Rough figures, taken from calculations and perturbed at random

According to approximate HSE06, a nearest-neighbor pair of an indium vacancy and substitutional phosphorus on the indium sublattice in zinc-blende InP (remark: P_In–v_In(+1) can rearrange into a lower defect; P_In–v_In can rearrange into a lower defect; v_In can rearrange into a lower defect) has a binding energy (attraction positive) for P_In(+2) + v_In(-1) → P_In–v_In(+1) of 0.93 eV.
According to approximate HSE06, Sr on Hf's site next to Sr on Hf's site in monoclinic HfO2 [P21/c] (remark: the host may rearrange around Sr_Hf–Sr_Hf(-2); the host may rearrange around Sr_Hf(0)) has a pair binding energy at total charge -2 of 1.21 eV.